Approximate values: calculated results with some random noise added.

According to approximate dielectric-dependent hybrid with spin–orbit coupling, the hole barrier from the first layer into the second for the lead metastannate/LaIn0.25Sc0.75O3 heterojunction on a (001) PbSnO3 substrate equals 0.60 eV.
As for a vacancy-containing (10-14) grain boundary in ruthenium (expanded site and compressed site both vacant), the segregation energy per defect with approximate r2SCAN (Ansatz, on a learned potential's structure, mesh ang: 32) comes out at about -1.26 eV.
For reference, the approximate hybrid DFT (HSE06) binding energy (positive if they attract) (between neutral defects) for the V_Cu–N_O complex in copper(I) oxide (Pn-3m) (remark: the host may rearrange around v_Cu(0)) is 0.20 eV.
[approximate DFT (r2SCAN)] The top of the highest hop in which the guest moves for vacancy-assisted diffusion of substitutional chlorine on oxygen sites in β-gallium(III) oxide (q=+3) (remark: The guest and the vacancy have formal charges of one sign, so they may repel, and be kept together only by the definition) is 1.47 eV.
If approximate DFT (r2SCAN) is used for the Be impurity in Cu at T = 400 K, the resulting free energy of segregation to grain boundaries is about -0.42 eV.
The approximate r2SCAN+rVV10 with HSE06 band edges data give the conduction offset (film less substrate) for Amm2 BaTiO3(100) on P-6m2 InSe(0001) as about 0.88 eV.
Turning to vacancy-assisted diffusion of substitutional selenium on silicon sites in diamond-cubic silicon (q=+1, unpaired electrons: 1) (remark: The lowest form's or the saddle's largest moves, in the smaller cell and then in HSE06, add up to over 0.8 Å, so HSE06's value is less sure), the approximate DFT (r2SCAN) top of the highest hop in which the guest moves amounts to about 1.3 eV.
The entry for N_O in β-gallium(III) oxide records the approximate hybrid DFT (HSE06) transition level below conduction band (+4/+2) as 3.36 eV.
In the approximate hybrid DFT (HSE06) description of the F_i–Sb_Si complex in diamond cubic silicon (Fd-3m), the transition level above valence band (+2/0) is 0.6 eV.
For the indium sulfide (001)/silica(001) (P43212) interface, we find the approximate r2SCAN+rVV10 with HSE06 band edges valence offset (film less substrate) to be about 2.0 eV.
As for 1L-calcium iodide/1L-CH (remark: this method failed a lab check: barrier for holes), the hole barrier from the lower sheet into the upper with approximate r2SCAN+rVV10 with HSE06 band edges comes out at 2.04 eV.
The migration barrier (along [0 0 1]) for P migration by the vacancy mechanism in Si3N4 (P63/m, β-phase, on N's site, paired with a vacancy of N, charge +1) (remark: At the highest saddle the closed shell isn't the lowest electronic state), according to approximate hybrid DFT (HSE06), is 5.14 eV.
The short answer is that the approximate DFT (r2SCAN) transition level above valence band (0/-2) for the Y_Hf–La_Hf complex in ordered Hf0.5Zr0.5O2 (Pc, ordered alloy) is about 0.2 eV.
For Zn0.75Mg0.25S/Cd0.6875Mg0.3125S on ZnSe(001), the hole barrier from the first layer into the second expected from approximate HSE06 with spin–orbit coupling is about 0.14 eV.
Note that the approximate r2SCAN (Ansatz, relaxing) segregation energy per defect for the C-doped Ir Σ5(310) GB (interstitial site 1) is about -1.5 eV.
